Properties predicted by machine learning for possibly hypothetical materials (not first-principles results)

## triclinic W11As4 (P-1), (010) facet
ML-DFT (r2SCAN) results
WF: 4.37 eV

## cubic chromium(100)/cubic aluminum arsenide (110) interface
ML-r2SCAN+rVV10 results
remark: this method failed a lab check
work per unit area to separate the interface into two free surfaces: 1.85 J m⁻²

## amorphous Sn76Al12Zn12 oxide
ML-r2SCAN+rVV10 results
remark: a learned potential made the glass
formation energy: -1.88 eV/atom

## hexagonal PdBaO3 (P6_3mc), (20-23) facet, from the bulk band edges
ML-DFT (r2SCAN) results
ionisation energy: 5.46 eV

## monoclinic MoEr2O6 (C2/c), Er vacancy defect
ML-hybrid DFT (HSE06) results
remark: further charges may be stable; 4f levels left out
charge-state transition level (+/0) referenced to the VBM: 1.18 eV

## monoclinic Be2Cd2MgSe5 (P2_1)
ML-r2SCAN+rVV10 results
predicted band-gap energy: 2.51 eV

## Rh2TiSi (I4/mmm)
ML-DFT (r2SCAN) results
heat of formation: -0.96 eV/atom

## orthorhombic Cu5Pt5Pr2 (Pmmm)
ML-DFT (r2SCAN) results
bulk modulus B: 160 GPa

## KNb0.5Sb0.5O3/Ba0.5Pb0.5HfO3 interface, coherently strained to (001)-oriented NdScO3
an ML model of a dielectric-dependent hybrid + spin-orbit coupling results
remark: this method failed a lab check
CBO (Ba0.5Pb0.5HfO3 relative to KNb0.5Sb0.5O3): 0.63 eV

## orthorhombic Nd2Te2S (Imm2)
ML-r2SCAN and r2SCAN+rVV10 results
high-frequency dielectric constant: 8.7

## orthorhombic Sc2InCoB2Mo2 (Pmma), (011) facet
ML-RPBE results
E_ads(C) from RPBE: 1.40 eV

## tetragonal Pt12Rh3V (P4/mmm)
ML-DFT (r2SCAN) results
predicted band-gap energy: 0.00 eV

## orthorhombic CaOHF (Pnma)
ML-DFT (r2SCAN) results
remark: without LO-TO splitting
ω_max(Γ): 3775 cm-1

## monoclinic Sn2Ba3N2 (P2_1/m), (100) facet
ML-DFT (r2SCAN) results
WF: 2.91 eV

## InGaAs (25% In)/GaAsP (37.5% P) interface, coherently strained to (110)-oriented Ge
ML-HSE06 + spin-orbit coupling results
remark: this method failed a lab check
CBO (GaAs0.625P0.375 relative to In0.25Ga0.75As): 0.31 eV

## rhombohedral Sr7HfB6O18 (R-3), B vacancy defect
ML-r2SCAN with HSE06 band edges results
remark: further charges may be stable
charge-state transition level (+/0) referenced to the VBM: 1.53 eV

## MnNi3 in contact with AlGaSb2(001)
ML-r2SCAN with HSE06 band edges results
remark: this method failed a lab check
Schottky barrier height for electrons: 0.47 eV

## non-crystalline S0.55Sb0.27Ge0.18
ML-hybrid DFT (HSE06) results
remark: a learned potential made the glass
predicted E_gap (excl. tail states): 2.21 eV

## monoclinic Zn2Au2Ni (C2/m), neutral Ni vacancy defect, Ni-rich limit
ML-DFT (r2SCAN) results
formation enthalpy: 0.49 eV

## orthorhombic TiCd14Se16 (Pma2)
ML-r2SCAN+rVV10 results
remark: without LO-TO splitting
ω_max(Γ): 270 cm-1

## non-crystalline Zn0.73W0.17Si0.1O1.44
ML-DFT (r2SCAN) results
remark: a learned potential made the glass
zero-frequency dielectric constant: 12.2

## orthorhombic ZrLaKO4 (Pmc2_1)
ML-DFT (r2SCAN) results
bulk modulus B: 104 GPa

## triclinic Bi2HgTe2S5 (P1), (1-10) facet
ML-RPBE results
E_ads(H) from RPBE: 0.34 eV

## tetragonal RhCoTi4 (P4/mmm)
ML-DFT (r2SCAN) results
predicted band-gap energy: 0.00 eV